Surrogate-model predictions

When ThN(100)/Re(0001) is calculated with ML-estimated r²SCAN+rVV10, the ideal work of separation is 2.92 J/m2.

We ran ML-estimated r²SCAN+rVV10 on Cu₃Au(100)/BaO(100) (remark: this method failed a lab check: work of separation) and found that its ideal work of separation is 1 J/m2.

When CuZn(110)/N-terminated MoN(11−20) is calculated with ML-estimated r²SCAN+rVV10 (remark: this method has passed no lab check, and failed one on pairs that react), the ideal work of separation is 1.26 J/m2.

We ran ML-estimated r²SCAN+rVV10 on Ni(110)/Sc₄C₃(100) (remark: this method failed a lab check: work of separation) and found that its ideal work of separation is 3.19 J/m2.

We ran ML-estimated r²SCAN+rVV10 on P63mc CdSe(0001)A on P-3m1 SrMg2Bi2(0001) and found that its ideal work of separation is 0.7 J/m2.

We ran ML-estimated r²SCAN+rVV10 on I4/mmm Pt2Si(112) on I41/a SrZnF4(001) (remark: this method failed a lab check: work of separation) and found that its ideal work of separation is 0.5 J/m2.

When SrTl(110)/Cu₂CdSnS₄(103) is calculated with ML-estimated r²SCAN+rVV10 (remark: this method failed a lab check: work of separation), the ideal work of separation is 1.51 J/m2.

We ran ML-estimated r²SCAN+rVV10 on c-BN(100)/B(01-12) and found that its ideal work of separation is 3.55 J/m2.